Estimates for ideal, clean interfaces

[ML-r²SCAN+rVV10] NbGa3(101) on beryllium silicon nitride (100) (remark: this method failed a lab check: work of separation): ideal work of separation = 2.1 J m-2
[ML-r²SCAN+rVV10] tetragonal molybdenum dioxide (100) on Ag3Sn(001): ideal work of separation = 0.8 J m-2
[ML-r²SCAN+rVV10] nickel monosilicide (011) on LaCu2(10-11): ideal work of separation = 3.1 J m-2
[ML-r²SCAN+rVV10] platinum manganese (101) on calcium(110): ideal work of separation = 2.2 J m-2
[ML-r²SCAN+rVV10] rhodium(100) on cubic copper(I) iodide (100) (remark: this method failed a lab check: work of separation): ideal work of separation = 1.9 J m-2
[ML-r²SCAN+rVV10] tungsten(110) coating on bismuth oxide (−101) (remark: this method failed a lab check: a work of adhesion's change between two substrates): ideal work of separation = 2.1 J m-2
[ML-r²SCAN+rVV10] Cmc21 WP2(111) on P-3m1 HfSe2(0001) (remark: this method failed a lab check: work of separation): ideal work of separation = 0.4 J m-2
[ML-r²SCAN+rVV10] nickel subsulfide (10-11) on Ni3Sn4(001): ideal work of separation = 1.5 J m-2
[ML-r²SCAN+rVV10] calcium oxide (100) on magnesium bismuthate (110): ideal work of separation = 1.3 J m-2
[ML-r²SCAN+rVV10] TiW(111) [bcc (111)] on NbIr(100): ideal work of separation = 5.9 J m-2
[ML-r²SCAN+rVV10] nickel monoboride (111) on diplatinum silicide (100): ideal work of separation = 2.8 J m-2
[ML-r²SCAN+rVV10] lanthanum monotelluride (100) on CuPN2(101) (remark: this method failed a lab check: work of separation): ideal work of separation = 3 J m-2